Surrogate-model predictions

Within ML-predicted HSE06, the first-neighbour pair formed by substitutional Sc on the Si site and the Co interstitial in diamond cubic Si is found to have a pair binding energy for a Fermi level at mid-gap of 0.8 eV.